Output of a DFT surrogate for materials that may not exist (not simulated directly).

At the ML-r2SCAN+U level, Nb3TiSr4O12 (Im-3m) shows a G-modulus of 99 GPa. According to ML-r2SCAN, ZrAl3 on a BeTe (110) substrate has an interfacial energy γ of 1.0 J m-2. According to ML-r2SCAN, Mg5SrGe3 (Cmcm) has a resistivity ρ at 300 K of 110 μΩ-cm. At the ML-HSE06 level, Fe at the Al position in Al2O3 (R-3c) (remark: further charges may be stable) shows a (+/0) level relative to the valence band maximum of 1.1 eV. According to ML-r2SCAN, Tl6Sc5 (C2/m) has a B0 of 64 GPa. At the ML model of a dielectric-dependent hybrid + SOC level, the interface of Ag0.5K0.5TaO3 with SrSnO3 on a (001) PbTiO3 substrate (remark: this method failed a lab check) shows a barrier height for holes going from K0.5Ag0.5TaO3 to SrSnO3 of 0.9 eV. At the ML-r2SCAN level, the (411) Rh5Ru4 surface (I4/mmm) shows an electron work function of 4.8 eV. At the ML-r2SCAN+rVV10 level, a-SnO2-Ga2O3-ZnO-WO3 (17.6 mol% Ga2O3, 15.3 mol% ZnO and 14.1 mol% WO3, balance SnO2) (remark: a learned potential made the glass) shows a ΔE_form of -1.9 eV per atom. At the ML-r2SCAN level, PtIrCaSi2 (Fm-3m) shows a B0 of 154 GPa. At the ML-r2SCAN+rVV10 with HSE06 band edges level, tetragonal AlInAs2 (100) [zincblende (110)] with a hexagonal ThNi2 (10-11) overlayer (remark: this method failed a lab check) shows an n-type SBH of 0.5 eV. At the ML-r2SCAN+rVV10 with HSE06 band edges level, a film of TiO2 (110) (P4_2/mnm) on rhombohedral RbTmS2 (10-14) (remark: 4f levels left out) shows a barrier height for holes going from TiO2 to RbTmS2 of -2.1 eV. According to ML-r2SCAN+rVV10 with HSE06 band edges, Sb(0001) on ZnO(11−20) (wurtzite structure) has an n-type SBH of 0.5 eV. According to ML-DD-RSH-CAM, Pm on Sn's site in SnGeTe2 (R3m) (remark: further charges may be stable; 4f levels left out) has a (0/−) level relative to the valence band maximum of 0.2 eV. At the ML-LDA level, the (100) surface of BiMg2O4 (Fd-3m) shows a surface formation energy of 0.9 J m-2. According to ML-r2SCAN, amorphous Ti60Co40 oxynitride with 27% N (remark: a learned potential made the glass) has an ε(0) of 28. According to ML-RPBE, the (010) RhNiO2 surface (Pmmm) has a RPBE-calculated hydrogen adsorption energy ΔE_H* of -0.5 eV. At the ML-HSEsol level, NiCa2O2Cl2 (C2/m) (remark: without LO-TO splitting) shows a highest optical phonon frequency at Γ of 631 1/cm. According to ML-PBEsol+U, Sr2BiAlO6 (I4/m) has an electronic contribution to the dielectric constant of 5.2. At the ML-r2SCAN+rVV10 with HSE06 band edges level, a film of trigonal SrMg2Sb2 (10-11) on orthorhombic BaCl2 (001) shows a barrier height for holes going from SrMg2Sb2 to BaCl2 of 4.0 eV. At the ML-r2SCAN level, Bi2Si2O7 (I-4) shows an electronic contribution to the dielectric constant of 4.1. According to ML-r2SCAN, Bi2OSe2 (P4/nmm) has an optical dielectric constant calculated with r2SCAN of 17. According to an ML model of a dielectric-dependent hybrid + SOC, the interface of β-Al0.25In0.25Ga1.5O3 with β-Al1.25In0.5Ga0.25O3 on a (010) β-Al1.25Ga0.75O3 substrate (remark: this method failed a lab check) has a barrier height for holes going from β-Al0.25In0.25Ga1.5O3 to β-Al1.25In0.5Ga0.25O3 of 0.2 eV. According to ML-r2SCAN, amorphous Si74Ta15Y11 oxynitride with 30% N (remark: a learned potential made the glass) has an energy of formation per atom of -2.4 eV per atom. At the ML model of a learned potential level, a-Al2O3-Y2O3-SiO2-TiO2 (23.3 mol% SiO2, 13.3 mol% Y2O3 and 10 mol% TiO2, balance Al2O3) shows a volumetric mass density of 3.3 g/cm^3.